According to ML-r²SCAN, the (01$\bar{1}$2) surface plane of Bi$_2$S$_3$ (bismuth sulphide) (R$\bar{3}$c, No. 167) has an ionisation energy of 5.35 eV.